Values estimated by a neural network for real and hypothetical materials (not first-principles results):

calcium cadmium telluride CaCd₂Te₃ in No. 9, (0 1 0) surface plane, from the bulk band edges by ML-r2SCAN+rVV10 => VBM depth below vacuum 5.70 eV
CSrY₄O₈ in No. 26 by ML-r2SCAN => effective mass of electrons 2.06 m₀
Na2FeAlO4 in P2/m, (101) surface by ML-r2SCAN => VBM depth below vacuum 3.96 eV
scandium nitride Sc₂N in No. 58, neutral nitrogen vacancy defect, under nitrogen-rich conditions by ML-r2SCAN => formation energy 4.92 eV